CsGa(SeO3)2 in C2/m, monoclinic by ML-DFT (r2SCAN) → average electron effective mass 1.96 m₀
Ba3SrN2F2 in Cm by ML-DFT (r2SCAN) → average electron effective mass 0.66 m₀
Ba2Sr4Rh3Br3O9 in C2/c by ML-r²SCAN+rVV10 → average electron effective mass 4.1 m₀
Cs3AlCl6 in Cmc21, orthorhombic by ML-r²SCAN+rVV10 → average electron effective mass 0.47 m₀
SrCoF4 in I41/a, tetragonal by ML-r²SCAN+U → average electron effective mass 19.2 m₀
Cd2SnGeP4 in I-4, tetragonal by ML-DFT (r2SCAN) → average electron effective mass 0.091 m₀
RbInSi2O6 in C2/c, monoclinic by ML-DFT (r2SCAN) → average electron effective mass 0.45 m₀
KNbO(As2O7) in P21/c by ML-DFT (r2SCAN) → average electron effective mass 3.7 m₀
Rh2WO6 in Pnma, orthorhombic by ML-DFT (r2SCAN) → average electron effective mass 1.88 m₀
V(AsF4)F in C2/c by ML-r²SCAN+U → average electron effective mass 1.88 m₀
CdB4As4S in R3m by ML-r²SCAN+rVV10, without spin-orbit coupling, over all directions → average electron effective mass 0.38 m₀
Mg3InP7 in P1, triclinic by ML-r²SCAN+rVV10 → average electron effective mass 0.52 m₀
Eu(NH3)(GeH4)2 in Pnma, orthorhombic by ML-DFT (r2SCAN) → average electron effective mass 0.71 m₀
K3Na3Al2F12 in C2/m, monoclinic by ML-DFT (r2SCAN) → average electron effective mass 0.58 m₀
ZnSiF6 (zinc hexafluorosilicate) in R-3, rhombohedral by ML-DFT (r2SCAN) → average electron effective mass 0.57 m₀
TlAu3S2 in P-3m1, trigonal by ML-DFT (r2SCAN) → average electron effective mass 0.34 m₀
KBiVCl6 in P-31c by ML-r²SCAN+U+rVV10 → average electron effective mass 1.76 m₀
Cs2Sc3Mn2CrCl18 in C2, monoclinic by ML-r²SCAN+U+rVV10 → average electron effective mass 18.9 m₀
Cr2Ge3O12 in P-62c by ML-r²SCAN+rVV10 → average electron effective mass 10.4 m₀
In2ZrTe5 in P-3m1, trigonal by ML-HSE06 with spin-orbit coupling where it matters, over all directions → average electron effective mass 0.34 m₀
Ag2Cr3TaS8 in C2, monoclinic by ML-DFT (r2SCAN) → average electron effective mass 0.85 m₀
Ba3H2Si2O6 in Pmn21 by ML-r²SCAN+rVV10 → average electron effective mass 1.66 m₀
Ra2MgTeO6 in P-43m, cubic by ML-DFT (r2SCAN) → average electron effective mass 0.32 m₀
Cs14HfMg2Ag2Te4S8 in C222, orthorhombic by ML-r²SCAN+rVV10 → average electron effective mass 0.59 m₀